Machine-learning estimates, not calculations

With ML-estimated r2SCAN+rVV10, we obtain for cubic CdS(110) deposited on K3P(10-10) a work of separation per unit area of 0.64 J/m^2. Calculations on Co2MnSi(111) deposited on InSe(0001) [P63/mmc] with ML-estimated r2SCAN+rVV10 (remark: this method failed a lab check: work of separation) yield a work of separation per unit area of 1.58 J/m^2.